At the ML-r2SCAN level, a crystalline Zr3PdN4 gate electrode on a-HfSiO4 (remark: a learned potential made the glass; this method failed a lab check) shows an eWF of 4.04 eV.

At the ML-r2SCAN+rVV10 level, Rb3CePu2P6 (C2/m) shows a predicted band gap Eg of 0.20 eV.

At the ML-r2SCAN with HSE06 band edges level, carbon substituting for nitrogen in Sr3MoN4 (No. 31) (remark: further charges may be stable) shows a (+/0) charge transition level above the VBM of 0.68 eV.

According to ML-r2SCAN+rVV10 with HSE06 band edges, Im-3m Na(110) on I41/a ZrGeO4(001) (remark: this method failed a lab check) has an n-type SBH of 0.84 eV.

According to ML-r2SCAN, Sm2Ga2Si6Ag5Ir3 (No. 164) has a bulk modulus B0 of 127 GPa.

At the ML-r2SCAN level, the (10-1) surface of PbTi2O6 (C2/m) shows an ionization potential of 7.31 eV.

At the ML-r2SCAN level, Ag2MgGeTe4 (I-42m) shows a predicted band gap Eg of 0.33 eV.

At the ML-r2SCAN level, CaCuIn6 (No. 123) shows a shear modulus G of 15.3 GPa.

According to ML-HSE06 + SOC, Al0.6875Ga0.3125N/ZnO on GaN(0001) (remark: this method failed a lab check) has a valence band discontinuity ΔEv (positive if higher in the first layer) of -0.47 eV.

According to ML-r2SCAN, a Nb3In contact on BeTe (001) has a specific interfacial energy of 0.73 J/m².

According to ML-HSE06 + SOC, Al0.875Ga0.125As0.1875P0.8125/In0.6875Ga0.3125As0.5P0.5 on GaP(001) (remark: this method failed a lab check) has a conduction band discontinuity ΔEc (positive if higher in the second layer) of -0.03 eV.

At the ML model of a dielectric-dependent hybrid + SOC level, the SrGeO3/LaAl0.75Sc0.25O3 heterojunction on a (001) SrTiO3 substrate (remark: this method failed a lab check) shows a valence band discontinuity ΔEv (positive if higher in the first layer) of -0.01 eV.

According to ML-r2SCAN, a (10-10) slab of KAsO3 (No. 160) has a surface energy σ of 0.32 J/m².

According to ML-r2SCAN, a largely disordered Zn gate electrode on a-Al2O3 (remark: a learned potential made the glass) has an unrelaxed work of separation of 0.77 J/m².

According to ML-r2SCAN, a (101) slab of BBe2 (No. 139) has a surface energy σ of 1.80 J/m².

At the ML model of a dielectric-dependent hybrid + SOC level, Sr0.5Ca0.5TiO3/KTa0.25Nb0.75O3 on CaTiO3(001) (remark: this method failed a lab check) shows a valence band discontinuity ΔEv (positive if higher in the first layer) of 0.25 eV.

According to ML-r2SCAN, Ti2AlC on InAlP2(001) has a specific interfacial energy of -0.16 J/m².

According to ML-r2SCAN+U, a neutral chromium monovacancy in CrMnO4 (No. 109) (Cr-rich) has a ΔEf of 8.82 eV.

At the ML-r2SCAN with HSE06 band edges level, carbon substituting for oxygen in Sr2Bi2O5 (No. 11) (remark: further charges may be stable) shows a (0/−) charge transition level above the VBM of 2.54 eV.

At the ML-HSE06 level, C19H16ClNO (No. 4) shows a predicted band gap Eg of 3.81 eV.

According to ML-r2SCAN+rVV10, amorphous Si59Y41 oxynitride with 78% N (remark: a learned potential made the glass) has an elastic modulus of 155 GPa.

According to ML-HSE06 + SOC, the In0.5Al0.5As0.9375P0.0625/In0.9375Ga0.0625P heterojunction on a (001) InAs0.6875P0.3125 substrate (remark: this method failed a lab check) has a valence band discontinuity ΔEv (positive if higher in the first layer) of 0.11 eV.

At the ML-r2SCAN level, the (112) surface of Y2MnAgC (P4/mmm) shows a surface energy σ of 1.42 J/m².

According to ML-r2SCAN, Cd9Fe10Ni10 (Cm) has a bulk modulus B0 of 119 GPa.